Predictions of a model fitted to DFT for real and hypothetical materials (not first-principles results):

Q: What does ML-DFT (r2SCAN) give for DyCuTeSi2 (space group I-4m2)?
A: The formation energy is -0.52 eV/atom.